These calculated values have been blurred a little, so none is exact

Within approximate HSE06, the O monovacancy next to a single Mg atom replacing Hf in HfO2 [Pca21] is found to have a binding energy of the pair in charge state 0 of 1.54 eV.